Estimates from a network trained on simulations for materials that may not exist (not simulated directly)

ML-r²SCAN+rVV10 with HSE06 band edges run on aluminum monosulfide (I-43d, #220), nickel replacing aluminum (Ni_Al), in the growth regime where the defect forms most readily (remark: further charges may be stable) finished: formation energy with the Fermi level at midgap = 1.72 eV
an ML model of the study of a defect (r²SCAN+rVV10, against HSE06's band edges) run on MgEr2Se4 spinel, hydrogen at an interstitial site (H_i) (remark: further charges may be stable) finished: ΔH_f of the defect at E_F = E_VBM + E_g/2 in its most favorable growth limit = 1.62 eV
ML-r²SCAN with HSE06 band edges run on SrSi7P10 (P1, #1), silicon on the phosphorus site (Si_P), in the growth regime where the defect forms most readily (remark: further charges may be stable) finished: formation energy with the Fermi level at midgap = 1.02 eV
ML-r²SCAN with HSE06 band edges run on BaZn2P2O8 (P2_1/c, #14), lithium replacing zinc (Li_Zn), in the growth regime where the defect forms most readily (remark: further charges may be stable) finished: formation energy with the Fermi level at midgap = 0.09 eV
ML-r²SCAN with HSE06 band edges run on VTa9O25 (I-4, #82), chlorine replacing oxygen (Cl_O), in the growth regime where the defect forms most readily (remark: further charges may be stable) finished: formation energy with the Fermi level at midgap = 0.23 eV
ML-r²SCAN with HSE06 band edges run on Sn3Zn3Tl6Se4S5 (C2/c, #15), selenium on the zinc site (Se_Zn), in the growth regime where the defect forms most readily (remark: further charges may be stable) finished: formation energy with the Fermi level at midgap = 1.28 eV
ML-r²SCAN with HSE06 band edges run on calcium orthogermanate (Pnma, #62), iron replacing germanium (Fe_Ge), in the growth regime where the defect forms most readily (remark: further charges may be stable) finished: formation energy with the Fermi level at midgap = 0.49 eV
ML-r²SCAN with HSE06 band edges run on GeSi3O8 (P3_221, #154), fluorine replacing oxygen (F_O), in the growth regime where the defect forms most readily (remark: further charges may be stable) finished: formation energy with the Fermi level at midgap = 1.33 eV
ML-r²SCAN+rVV10 with HSE06 band edges run on BiGaNaSb3 (Pnma, #62), gallium vacancy (V_Ga), in the growth regime where the defect forms most readily (remark: further charges may be stable) finished: formation energy with the Fermi level at midgap = 1.08 eV
ML-r²SCAN+rVV10 with HSE06 band edges run on indium arsenide (P6_3mc, #186), carbon replacing arsenic (C_As), in the growth regime where the defect forms most readily (remark: further charges may be stable) finished: formation energy with the Fermi level at midgap = 2.60 eV
ML-r²SCAN with HSE06 band edges run on bismuth pyrotitanate (C2/m, #12), platinum replacing bismuth (Pt_Bi), in the growth regime where the defect forms most readily (remark: further charges may be stable) finished: formation energy with the Fermi level at midgap = 1.52 eV
ML-r²SCAN with HSE06 band edges run on B7AlO12 (P-1, #2), boron on the aluminum site (B_Al), in the growth regime where the defect forms most readily (remark: further charges may be stable) finished: formation energy with the Fermi level at midgap = 1.55 eV
ML-r²SCAN+rVV10 with HSE06 band edges run on BiLiK2 (Cmcm, #63), barium replacing potassium (Ba_K), in the growth regime where the defect forms most readily (remark: further charges may be stable) finished: formation energy with the Fermi level at midgap = -0.09 eV
ML-r²SCAN+rVV10 with HSE06 band edges run on Al2AsP (R3m, #160), aluminum vacancy (V_Al), in the growth regime where the defect forms most readily (remark: further charges may be stable) finished: formation energy with the Fermi level at midgap = 3.49 eV
ML-r²SCAN+rVV10 with HSE06 band edges run on gallium antimonide (F-43m, #216), nitrogen replacing antimony (N_Sb), in the growth regime where the defect forms most readily (remark: further charges may be stable) finished: formation energy with the Fermi level at midgap = 2.41 eV
ML-r²SCAN with HSE06 band edges run on Ag2CaGeS4 (I222, #23), magnesium replacing calcium (Mg_Ca), in the growth regime where the defect forms most readily (remark: further charges may be stable) finished: formation energy with the Fermi level at midgap = 0.28 eV
ML-r²SCAN with HSE06 band edges run on ScGaN2 (R3m, #160), hydrogen at an interstitial site (H_i), in the growth regime where the defect forms most readily (remark: further charges may be stable) finished: formation energy with the Fermi level at midgap = 0.93 eV
ML-r²SCAN with HSE06 band edges run on CdKAsO4 (R-3, #148), potassium self-interstitial (K_i), in the growth regime where the defect forms most readily (remark: further charges may be stable) finished: formation energy with the Fermi level at midgap = 0.06 eV
ML-r²SCAN with HSE06 band edges run on gallium oxide (C2/m, #12), fluorine replacing oxygen (F_O), in the growth regime where the defect forms most readily (remark: further charges may be stable) finished: formation energy with the Fermi level at midgap = -0.87 eV
an ML model of the study of a defect (r²SCAN+rVV10, against HSE06's band edges) run on Sb8Se3S9 (P-1, #2), fluorine at an interstitial site (F_i) (remark: further charges may be stable) finished: ΔH_f of the defect at E_F = E_VBM + E_g/2 in its most favorable growth limit = 0.52 eV
ML-r²SCAN with HSE06 band edges run on V4Bi6CaO20 (P-1, #2), yttrium replacing calcium (Y_Ca), in the growth regime where the defect forms most readily (remark: further charges may be stable) finished: formation energy with the Fermi level at midgap = -0.58 eV
ML-r²SCAN with HSE06 band edges run on GaIn3Al3As7 (P-4m2, #115), arsenic on the indium site (As_In), in the growth regime where the defect forms most readily (remark: further charges may be stable) finished: formation energy with the Fermi level at midgap = 1.29 eV
ML-r²SCAN with HSE06 band edges run on Zr3Hf9Ge4O32 (I-42m, #121), fluorine replacing oxygen (F_O), in the growth regime where the defect forms most readily (remark: further charges may be stable) finished: formation energy with the Fermi level at midgap = 0.20 eV
ML-r²SCAN with HSE06 band edges run on Mg5CdS6 (C2/m), Zr on Mg's site, in the growth that favours it most (remark: further charges may be stable) finished: formation energy with the Fermi level at midgap = 0.06 eV
ML-r²SCAN+rVV10 with HSE06 band edges run on BaMg5Bi4 (P-3m1), interstitial H, in the growth that favours it most (remark: further charges may be stable) finished: formation energy with the Fermi level at midgap = 1.17 eV
ML-r²SCAN with HSE06 band edges run on scandium nitride (P6_3mc, #186), iridium replacing nitrogen (Ir_N), in the growth regime where the defect forms most readily (remark: further charges may be stable) finished: formation energy with the Fermi level at midgap = 3.68 eV
an ML model of the study of a defect (r²SCAN, against HSE06's band edges, with one trapped carrier's self-interaction removed) run on SnGe2O6 (C2/c, #15), gold at an interstitial site (Au_i) (remark: further charges may be stable) finished: ΔH_f of the defect at E_F = E_VBM + E_g/2 in its most favorable growth limit = 1.22 eV
ML-r²SCAN with HSE06 band edges run on Sr3GeO5 (P4/ncc), interstitial H, in the growth that favours it most (remark: further charges may be stable) finished: formation energy with the Fermi level at midgap = 0.53 eV
ML-r²SCAN+rVV10 with HSE06 band edges run on hafnium disulfide (P-3m1, #164), phosphorus replacing sulfur (P_S), in the growth regime where the defect forms most readily (remark: further charges may be stable) finished: formation energy with the Fermi level at midgap = 1.58 eV
ML-r²SCAN+rVV10 with HSE06 band edges run on InScS3 (Cmc2_1, #36), vanadium replacing scandium, in the growth regime where the defect forms most readily (remark: further charges may be stable) finished: formation energy with the Fermi level at midgap = 0.50 eV
ML-r²SCAN+rVV10 with HSE06 band edges run on Si2Se3S (Cm, #8), fluorine replacing selenium (F_Se), in the growth regime where the defect forms most readily (remark: further charges may be stable) finished: formation energy with the Fermi level at midgap = 1.72 eV
ML-r²SCAN with HSE06 band edges run on Sc6BeCd2Te12 (Fd-3m), interstitial Te, in the growth that favours it most (remark: further charges may be stable) finished: formation energy with the Fermi level at midgap = 1.64 eV